Estimates for ideal, clean interfaces

crystal; method; remark; separation work [J/m²]
magnesium (0001) (P6₃/mmc)/tantalum carbide (100) (Fm-3m) interface; ML-predicted r²SCAN+rVV10; -; 1.4
Pm-3m KMgF3(100) on I-42d ZnSiAs2(100); ML-predicted r²SCAN+rVV10; -; 0.2
calcium (100) (Fm-3m)/HfW₂ (100) (Fd-3m) interface; ML-predicted r²SCAN+rVV10; -; 2.5
YGe₃ (001) (Cmcm)/neodymium oxyselenide (0001) (P-3m1) interface; ML-predicted r²SCAN+rVV10; this method failed a lab check: work of separation; 1.2